Machine-learning estimates, not calculations

{"formula": "germanium (Ge)", "case": "fluorine-tin pair (Fᵢ–Sn_Ge)", "xc": "ML-estimated HSE06", "pair binding energy (isolated defects minus complex) for neutral pair from neutral constituents [eV]": -0.01}
{"formula": "IGZO (InGaZnO₄)", "sg": "P2/m, #10", "case": "hydrogen-hafnium pair (Hᵢ–Hf_Zn), ordered alloy", "xc": "estimated HSE06", "pair binding energy (isolated defects minus complex) for Hf_Zn⁺² + Hᵢ⁺¹ ⇌ (Hf_Zn–Hᵢ)⁺³ [eV]": -0.48}
{"formula": "α-quartz silica", "sg": "P3₂21, #154", "case": "phosphorus-phosphorus pair (P_O–P_O)", "xc": "ML-predicted HSE06", "remark": "shallow levels aren't counted", "(+3/+2) triple donor level below the conduction band [eV]": 7.72}
{"formula": "gallium oxide (Ga₂O₃)", "sg": "C2/m, #12", "case": "Auᵢ migration, β-phase, q = -1", "xc": "ML-estimated HSE06", "migration barrier [eV]": 0.74}